{"compound": "AgGaSiSe4", "space_group": "I-4", "system": "Sn on Ga's site", "method": "ML-r2SCAN with HSE06 band edges", "remark": "further charges may be stable", "transition level above valence band (+1/0) [eV]": 1.71}
{"compound": "Mg2InSbN4", "space_group": "Pmn21", "system": "interstitial H", "method": "ML-HSE06", "remark": "further charges may be stable", "transition level above valence band (+1/0) [eV]": 2.24}